Learned estimates of DFT results

| Compound | Theory | Remark | n-type SBH [eV] |
|---|---|---|---|
| P63/mcm Zr5Si3(10-10) on Fm-3m MgO(100) | ML-r²SCAN+rVV10 with HSE06 band edges | this method failed a lab check | 2.1 |
| Pd(111) on Mg4Nb2O9(0001) | ML-r²SCAN+rVV10 with HSE06 band edges | this method failed a lab check | 2.6 |
| ZrN(100) on Ge2ON2(010) | ML-r²SCAN+rVV10 with HSE06 band edges | this method failed a lab check | 1.5 |
| Ag3Sn(100) on HfSe2(0001) | ML-r²SCAN+rVV10 with HSE06 band edges | this method failed a lab check | 0.1 |